Machine-learning estimates, not calculations

compound	system	method	remark	result
fluorite CaF2	nearest-neighbour configuration of the O_F substitutional defect and Al occupying one Ca site	surrogate HSE06	-	charge-neutral pair binding energy 5.71 eV
cuprite Cu2O	+1 state of diffusing W interstitials	ML-predicted r2SCAN	-	energy barrier for diffusion (excluding formation) 1.04 eV
bixbyite In2O3	single Li interstitial with a single S atom replacing O as its nearest neighbour	estimated HSE06	shallow levels aren't counted	+5/+3 level relative to the VBM 0.53 eV
polar orthorhombic HfO2	nearest-neighbour pair of the Br_O substitutional defect and Sc substituting for Hf	ML-estimated HSE06	-	complex binding energy for total charge +3 0.87 eV